Values estimated by a neural network for materials that may not exist (not first-principles results)

tetragonal Ga1 Ge1 Rb1 (space group P4/nmm, #129), diffusion of interstitial Rb, path: the easiest
functional: ML-r2SCAN on a learned potential's paths
diffusion barrier: 0.23 eV

tetragonal Bi1 Dy2 Pd2 (space group P4/mbm, #127)
functional: ML-r2SCAN meta-GGA
bulk resistivity at room temperature: 36.7 μΩ·cm

amorphous Ge26Si13Te41S20
functional: ML-r2SCAN+rVV10
remark: a learned potential made the glass
per-atom formation energy: -0.12 eV atom⁻¹

triclinic Au1 Hf8 Mg15 O32 (space group P1, #1)
functional: ML-r2SCAN meta-GGA
incompressibility: 137 GPa

cubic He1 La8 N8 (space group F-43m, #216)
functional: ML-DFT-LDA
incompressibility: 111 GPa

hexagonal Mn2 O9 Pb3 Zr1 (space group P6_3/mmc, #194)
functional: ML-r2SCAN+U
effective hole mass: 1.74 m₀

orthorhombic Be3 Se2 Te1 (space group Cmc2_1, #36), carriers: holes
functional: ML-HSE06 with spin-orbit coupling where it matters, averaged at 300 K, over all directions
avg. mh* at the HSE06 level: 0.54 m₀

amorphous Hf40Pb21Ge21Ir18 oxide
functional: ML-r2SCAN+rVV10
remark: a learned potential made the glass
modulus of elasticity in tension: 76 GPa

rhombohedral Ga1 Tb2 Tc3 (space group R-3m, #166)
functional: ML-r2SCAN meta-GGA
remark: without LO-TO splitting
ω_max(Γ): 259 1/cm

Au on BP(110)
functional: ML-r2SCAN meta-GGA
interface energy: 1.62 J m-2

CaP(10-10) [P-62m] with a CdS(110) [F-43m] overlayer
functional: ML-r2SCAN+rVV10
remark: this method failed a lab check
interface separation energy: 1.26 J m-2

triclinic Ni1 Pb15 S48 (space group P1, #1)
functional: ML-r2SCAN and r2SCAN+rVV10
static dielectric constant ε0: 21.8